Approximate values from a learned model (not calculations):

Calculations on amorphous ErScO3 on InGaAs2 with ML-r2SCAN with hybrid band edges (remark: a learned potential made the glass; this method failed a lab check; 4f levels left out) yield an electron tunneling barrier of 2.76 eV. With ML-r2SCAN with hybrid band edges, we obtain for amorphous Ti0.6Al0.4O1.8 on Ga2AsP (remark: a learned potential made the glass; this method failed a lab check) an electron tunneling barrier of 0.56 eV. Calculations on amorphous Al0.9B0.1N1 on GaN with ML-r2SCAN with hybrid band edges (remark: a learned potential made the glass; this method failed a lab check) yield an electron tunneling barrier of 1.15 eV. With ML-r2SCAN with hybrid band edges, we obtain for amorphous Sr0.9Hf0.1O1.1 on Si3Ge (remark: a learned potential made the glass; this method failed a lab check) an electron tunneling barrier of 1.17 eV. Calculations on amorphous Y0.9Er0.1O1.29N0.14 on SiGe with ML-r2SCAN with hybrid band edges (remark: a learned potential made the glass; this method failed a lab check; 4f levels left out) yield an electron tunneling barrier of 1.71 eV. With ML-r2SCAN with hybrid band edges, we obtain for amorphous Sm0.6Al0.4O1.5 on SiGe (remark: a learned potential made the glass; this method failed a lab check; 4f levels left out) an electron tunneling barrier of 2.21 eV. Calculations on amorphous Sc0.9Si0.1O1.55 on SiGe with ML-r2SCAN with hybrid band edges (remark: a learned potential made the glass; this method failed a lab check) yield an electron tunneling barrier of 2.18 eV. Calculations on amorphous Nb0.9Si0.1O2.45 on SiGe3 with ML-r2SCAN with hybrid band edges (remark: a learned potential made the glass; this method failed a lab check) yield an electron tunneling barrier of 0.67 eV. With ML-r2SCAN with hybrid band edges, we obtain for amorphous Ge0.7Ta0.3O1.31N0.56 on GaN (remark: a learned potential made the glass; this method failed a lab check) an electron tunneling barrier of 1.01 eV. Calculations on amorphous Al0.7Ba0.3O0.82N0.35 on GaN with ML-r2SCAN with hybrid band edges (remark: a learned potential made the glass; this method failed a lab check) yield an electron tunneling barrier of 1.53 eV. With ML-r2SCAN with hybrid band edges, we obtain for amorphous In2Si2O7 on InP (remark: a learned potential made the glass; this method failed a lab check) an electron tunneling barrier of 0.99 eV. Calculations on amorphous LaLuO3 on InGaAs2 with ML-r2SCAN with hybrid band edges (remark: a learned potential made the glass; this method failed a lab check) yield an electron tunneling barrier of 2.73 eV. Calculations on amorphous Ti0.9Ta0.1O2.05 on GaSb with ML-r2SCAN with hybrid band edges (remark: a learned potential made the glass; this method failed a lab check) yield an electron tunneling barrier of 0.80 eV. Calculations on amorphous Zr0.8Al0.2S1.9 on 4H-SiC with ML-r2SCAN with hybrid band edges (remark: a learned potential made the glass; this method failed a lab check) yield an electron tunneling barrier of 0.15 eV. Calculations on amorphous La2Be2O5 on GaN with ML-r2SCAN with hybrid band edges (remark: a learned potential made the glass; this method failed a lab check) yield an electron tunneling barrier of 1.91 eV. Calculations on amorphous Sc0.7Al0.3O1.5 on 4H-SiC with ML-r2SCAN with hybrid band edges (remark: a learned potential made the glass; this method failed a lab check) yield an electron tunneling barrier of 0.89 eV.